Neural-network predictions for possibly hypothetical materials (not simulated directly)

Calculations on Rb2HfBr5Cl [I4mm] with ML-r2SCAN+rVV10 yield an electron band mass of 1.37 m0.

Calculations on K3TiSi2B3O12 [P21] with ML-r²SCAN yield an electron band mass of 19.5 m0.

With ML-r2SCAN+rVV10, we obtain for CuGaPSe5 [No. 2] an electron band mass of 2.27 m0.

Calculations on YNb3(AsO4)6 [No. 146] with ML-r²SCAN yield an electron band mass of 5.2 m0.

With ML-r²SCAN, we obtain for Rb4PoO4 [P-1] an electron band mass of 4.8 m0.

With ML-r²SCAN, we obtain for Cs2Zn3S4 [Ibam] an electron band mass of 0.30 m0.

Calculations on MgV2F6 [No. 162] with ML-r2SCAN+U yield an electron band mass of 0.57 m0.

Calculations on Li2PbPaCl8 [No. 4] with ML-r2SCAN+rVV10 yield an electron band mass of 22.2 m0.

Calculations on SrAuF4 [No. 31] with ML-r²SCAN yield an electron band mass of 16.1 m0.

Calculations on LaRhF6 [No. 225] with ML-r²SCAN yield an electron band mass of 1.75 m0.

With ML-r²SCAN, we obtain for CsCeMn5O10 [No. 6] an electron band mass of 5.2 m0.

Calculations on BaCaGaF7 [No. 14] with ML-r²SCAN yield an electron band mass of 0.59 m0.

Calculations on CdGe(BO3)2 [R-3] with ML-r2SCAN+U yield an electron band mass of 0.51 m0.

Calculations on Na2HfNpBr8 [No. 2] with ML-r2SCAN+U yield an electron band mass of 7.1 m0.

With ML-r²SCAN, we obtain for EuHfSbO6 [No. 148] an electron band mass of 13.1 m0.

With ML-r²SCAN, we obtain for Gd3MnGaS7 [No. 173] an electron band mass of 6.2 m0.

With ML-HSE06 with spin-orbit coupling where it matters, over all directions, we obtain for CaInAl3O7 [P21/c] an electron band mass of 0.43 m0.

Calculations on SbO(AsO4) [Pnma] with ML-r2SCAN+rVV10 yield an electron band mass of 0.39 m0.

With ML-HSE06 with spin-orbit coupling where it matters, we obtain for BaZnS2 [No. 62] (carriers: electrons) an electron band mass of 0.46 m0.

With ML-r2SCAN+U, we obtain for Mn3TiSb2(ReO4)6 [No. 1] an electron band mass of 5.7 m0.

With ML-r2SCAN+rVV10, we obtain for Cs2EuH2Cl2 [No. 139] an electron band mass of 0.62 m0.

With ML-r²SCAN, we obtain for CaSi4O9 [No. 188] an electron band mass of 0.56 m0.

With ML-r2SCAN+rVV10, we obtain for Cs3Ag3Sb2 [No. 166] an electron band mass of 0.38 m0.

Calculations on Cs2SrP2O6 [No. 1] with ML-r²SCAN yield an electron band mass of 0.67 m0.

Calculations on K2HfI2Br4 [No. 12] with ML-r2SCAN+rVV10 yield an electron band mass of 1.80 m0.

With ML-r2SCAN+rVV10, we obtain for Hf3TiSe8 [P-62m] an electron band mass of 0.85 m0.

Calculations on Li2BeSnS4 [I-4] with ML-r2SCAN+rVV10 yield an electron band mass of 0.73 m0.

Calculations on Lu2O2Se [No. 164] with ML-r²SCAN yield an electron band mass of 0.55 m0.

Calculations on C12H19NO3 [No. 1] with ML-r2SCAN+rVV10 yield an electron band mass of 6.9 m0.

Calculations on PbCo2V2O8 [No. 110] with ML-r2SCAN+U yield an electron band mass of 8.3 m0.

Calculations on NaHo(SO4)2·H2O [No. 14] with ML-r²SCAN yield an electron band mass of 0.55 m0.

With ML-r²SCAN, we obtain for Li4MgTeO6 [No. 2] an electron band mass of 0.63 m0.